Predictions of a model fitted to DFT for known or invented materials

Ba2Sc2Ga4O11(102) slab in P-1, from the bulk band edges | ML-HSE06 | valence band maximum below the vacuum level 6.91 eV
Cd2GeAs4(001) slab in Pnma, from the bulk band edges | ML-r²SCAN | valence band maximum below the vacuum level 4.71 eV
NiDy2BaO5(100) slab in Immm, from the bulk band edges | ML-HSE06 (remark: 4f levels left out) | valence band maximum below the vacuum level 4.51 eV
CuZn2Sb2O8(11-1) slab in P-1, from the bulk band edges | ML-HSE06 | valence band maximum below the vacuum level 8.20 eV
RbSb4F13(100) slab in I-4, from the bulk band edges | ML-HSE06 | valence band maximum below the vacuum level 8.41 eV
ScSm3N4(01-18) slab in R-3m, from the bulk band edges | ML-HSE06 (remark: 4f levels left out) | valence band maximum below the vacuum level 3.55 eV
GdCdF5(100) slab in C2/c, from the bulk band edges | ML-r2SCAN+U | valence band maximum below the vacuum level 8.83 eV
CrKSe2(100) slab in Fd-3m, from the bulk band edges | ML-HSE06 | valence band maximum below the vacuum level 4.52 eV
Ga3Al3Sb2S12(02-21) slab in P-3, from the bulk band edges | ML-HSE06 | valence band maximum below the vacuum level 6.43 eV
U3CdCs4O12(100) slab in Im-3m, from the bulk band edges | ML-HSE06 | valence band maximum below the vacuum level 4.74 eV
Sc3Cu2CsTe6(20-1) slab in C2/m, from the bulk band edges | ML-r2SCAN+rVV10 | valence band maximum below the vacuum level 3.45 eV
RaGe2O5(133) slab in Cmce, from the bulk band edges | ML-HSE06 | valence band maximum below the vacuum level 7.43 eV
ZrHf3Pr4O14(111) slab in C2/m, from the bulk band edges | ML-HSE06 (remark: 4f levels left out) | valence band maximum below the vacuum level 7.01 eV
caesium diuranate (Cs2U2O7) in P2_1/c, (11-1) face, from the bulk band edges | ML-HSE06 | valence band maximum below the vacuum level 5.53 eV
ScSbO4(011) slab in Cmcm, from the bulk band edges | ML-r²SCAN | valence band maximum below the vacuum level 7.80 eV
MgRb2Br4(001) slab in Pnma, from the bulk band edges | ML-r2SCAN+rVV10 | valence band maximum below the vacuum level 6.52 eV
NbMg2N3(301) slab in I4/mcm, from the bulk band edges | ML-r²SCAN | valence band maximum below the vacuum level 4.22 eV
PdAgF4(010) slab in C2/c, from the bulk band edges | ML-HSE06 | valence band maximum below the vacuum level 8.13 eV
Ag4P2S7 in C2/c, (11-1) surface, from the bulk band edges | ML-r²SCAN | valence band maximum below the vacuum level 5.70 eV
dimagnesium titanate (Mg2TiO4) in Fddd, (111) face, from the bulk band edges | ML-r²SCAN | valence band maximum below the vacuum level 5.67 eV
Zn2MgTe3(110) slab in Cc, from the bulk band edges | ML-r2SCAN+rVV10 | valence band maximum below the vacuum level 5.62 eV
Zn4SiN4(10-11) slab in P31m, from the bulk band edges | ML-HSE06 | valence band maximum below the vacuum level 4.90 eV
Sr5Ge2P6(010) slab in Pbam, from the bulk band edges | ML-HSE06 | valence band maximum below the vacuum level 2.12 eV
barium nickel trioxide (BaNiO3) in P6_3/mmc, (11-20) face, from the bulk band edges | ML-r2SCAN+U | valence band maximum below the vacuum level 6.24 eV